## amorphous Sn65Te35 oxide
ML-r2SCAN+rVV10 results
remark: a learned potential made the glass
volumetric mass density: 6.1 g cm⁻³

## amorphous Al0.41Co0.4Rh0.13Ta0.06 alloy
ML-DFT (r2SCAN) results
remark: a learned potential made the glass
volumetric mass density: 7.4 g cm⁻³

## amorphous silicon aluminum oxynitride (Si0.55Al0.45O0.815N0.64)
ML-r2SCAN+rVV10 results
remark: a learned potential made the glass
volumetric mass density: 2.9 g cm⁻³

## a-B0.48Si0.36Al0.16Ox
ML-r2SCAN+rVV10 results
remark: a learned potential made the glass
volumetric mass density: 2.1 g cm⁻³

## a-P0.5Si0.45Zr0.05Ox
ML-r2SCAN+rVV10 results
remark: a learned potential made the glass
volumetric mass density: 2.5 g cm⁻³

## amorphous Sr41Zr38Ti21 oxynitride with 7% N
ML-r2SCAN+rVV10 results
remark: a learned potential made the glass
volumetric mass density: 4.6 g cm⁻³

## amorphous Hf63C24Si13 oxynitride with 50% N
ML-r2SCAN+rVV10 results
remark: a learned potential made the glass
volumetric mass density: 8.0 g cm⁻³

## amorphous Co0.57Ti0.24Zr0.19 alloy
ML-DFT (r2SCAN) results
remark: a learned potential made the glass
volumetric mass density: 7.3 g cm⁻³